None of the values below was calculated or measured; each is a machine-learned estimate of what the named method would yield. Some random noise has been added.

[ML-estimated r2SCAN] The relaxed work of separation (impurity left on the energetically preferred surface) for In(101) on rock salt-type LiF(110) with B at a coverage of 0.57 ML where the two meet (remark: not checked against measurements) is about 0.54 J/m2.
The relaxed work of separation (cost per unit area of detaching the film, with the impurity on the more favourable face) obtained with ML-estimated r2SCAN for the Ni(111)/N-ended Ta2N(11-21) (ε-Fe2N structure) interface after the addition of 4.9 atoms of Al per square nanometre (remark: not checked against measurements) is 2.50 J/m2.
For the relaxed work of adhesion of CuAu(101) on rhombohedral perovskite-type LaAlO3(10-10) with S at 6.4 atoms per nm² trapped beneath the film (remark: not checked against measurements), ML-estimated r2SCAN yields about 0.2 J/m2.
This section concerns Sn(100) on TiSi2(001) (C54 structure) with 6.0e14 H atoms per square centimetre where the two meet (remark: not checked against measurements), whose relaxed separation work (lower of the values for leaving the impurity on the film or on the substrate) in ML-estimated r2SCAN is 0.8 J/m².
Next is an overlayer of AgMg(110) on Mg-ended MgB2(0001) (aluminium diboride structure) with 1/2 ML of S at the buried interface (remark: this method has passed no lab check, and failed one on pairs that react), where ML-estimated r2SCAN+rVV10 puts the film-substrate work of separation (including relaxation, with the impurity remaining on the surface where it is more stable) at 1.3 J/m².
Property: relaxed interfacial work of separation; system: Ag(111) on MoSi2(001) (molybdenum disilicide structure) with S at a coverage of 0.92 ML where the two meet (remark: not checked against measurements); ML-estimated r2SCAN value: 0.75 J/m2.
The separation energy per unit area (after relaxation, impurity kept on the side that minimizes the energy) that ML-estimated r2SCAN+rVV10 assigns to the Sc(0001)/Si2N2O(110) (sinoite structure) boundary decorated with an amount of O equivalent to 0.90 ML (remark: this method failed its lab check) is 2.22 J/m².
For the interfacial work of separation of Pt-ended PtCoO2(0001) (delafossite structure) coated with Co(0001), with Cl at 0.56 monolayer coverage at the boundary (remark: this method has passed no lab check, and failed one on pairs that react), ML-estimated r2SCAN+rVV10 yields 1.83 J/m2.
The ML-estimated r2SCAN+rVV10 data give the impurity-modified work of separation for K(110) in contact with tungsten carbide-type MoC(10-11) across an interface containing 10.8 C atoms per square nanometre (remark: this method has passed no lab check, and failed one on pairs that react) as 1.1 J/m².
ML-estimated r2SCAN | the Cr(110)/NiGe(011) (MnP structure) junction incorporating N at a dose of 5.6e14 cm^-2 (remark: not checked against measurements) | relaxed work of adhesion | about 1.6 J/m2
As for the interface between TiAl(101) and IrO2(100) (rutile structure) containing F at a coverage of 2/3 ML (remark: not checked against measurements), the relaxed work of separation (cost per unit area of detaching the film, with the impurity on the more favourable face) with ML-estimated r2SCAN comes out at about 3.3 J/m2.
With exchange and correlation described by ML-estimated r2SCAN, the relaxed separation energy per unit area for Bi2O3(010) (bismite structure) covered first with an amount of C equivalent to 0.56 ML and then with Ir(001) (remark: not checked against measurements) is 0.31 J/m².
